Estimates for ideal, clean interfaces

erbium (0001)/HoHg (110) junction
functional: estimated r²SCAN+rVV10
ideal work of separation: 2.34 J/m²

cuprous chromite (1-102)/zinc telluride (100) junction
functional: estimated r²SCAN+rVV10
ideal work of separation: 0.82 J/m²

titanium dioxide (110) (P42/mnm)/KDyS2 (0001) junction
functional: estimated r²SCAN+rVV10
ideal work of separation: 0.34 J/m²

Pm-3m HfIr3(110) on P21/c NdS2(100)
functional: estimated r²SCAN+rVV10
remark: this method failed a lab check: work of separation
ideal work of separation: 2.51 J/m²

MgAu (100)/Nb4AlC3 (0001) junction
functional: estimated r²SCAN+rVV10
ideal work of separation: 3.17 J/m²

barium calcium tungstate (110)/barium orthoplumbate (001) junction
functional: estimated r²SCAN+rVV10
ideal work of separation: 2.16 J/m²

potassium telluride (110)/indium antimonide (110) junction
functional: estimated r²SCAN+rVV10
ideal work of separation: 0.39 J/m²

Gd2BiO2 (101)/digallium pentatelluride (100) junction
functional: estimated r²SCAN+rVV10
remark: this method failed a lab check: work of separation
ideal work of separation: 0.63 J/m²